Please note that all values here are machine-learned estimates of the indicated method's results, not actual calculations or measurements. Some random noise has been added.

Here the energy of segregation (dopant at the optimal interface site minus dopant in the semiconductor) for a single Ga atom replacing Si at the buried interface of IrSi (MnP type)-covered Si(110) (remark: an idealized interface) is given by estimated r2SCAN as -0.9 eV.
Estimated r2SCAN segregation energy (negative when the best interface site is more stable than a site inside the semiconductor) for TiB2 on Si(111) with an interstitial Fe atom at the interface (remark: an idealized interface): about -2.7 eV.
In this work, the segregation energy per atom (most stable interface position minus a position inside the semiconductor) for an interface between Pt3Si and SiGe(110) containing C on the Si sublattice (remark: an idealized interface) at the estimated r2SCAN level is -0.7 eV.
According to estimated r2SCAN, the segregation energy for the ZrC/Si(110) heterointerface hosting one Be atom in place of a host Si atom (remark: an idealized interface) equals about -2.8 eV.
Note that the estimated r2SCAN interface segregation energy for the Mn interstitial at an interface site in the Zr5Ge3/SiGe(001) stack (remark: an idealized interface) is -2.77 eV.
The entry for ZrGe on Si(001) with an interstitial Mo atom at the interface (remark: an idealized interface) records the estimated r2SCAN interfacial segregation energy (energy at the preferred interface site, taking the semiconductor interior as zero) as -2.5 eV.
If estimated r2SCAN is used for Pt at an interstitial site at the interface between amorphous Ta0.6Si0.4O2.3 and Si(001) (remark: an idealized interface; a learned potential made the glass), the resulting segregation energy (final minus initial energy as the dopant leaves the semiconductor interior for the best interface site) is -0.5 eV.
Method: estimated r2SCAN; property: best-site segregation energy; structure: a single Sb atom replacing Ge at the interface of Ge(001) with an overlayer of TaMoN (remark: an idealized interface); value: -1.15 eV.
In this work, the segregation energy per atom (most stable interface position minus a position inside the semiconductor) for one Zr atom in an interstitial position at the interface of amorphous Ho2Si2O7 on Si(001) (remark: an idealized interface; a learned potential made the glass) at the estimated r2SCAN level is -5.8 eV.
For Hf (hcp) on Si(110) with the Li_i defect at the interface (remark: an idealized interface), the interface segregation energy (lowest-energy interface site minus semiconductor bulk site) at the estimated r2SCAN level of theory is about -0.8 eV.
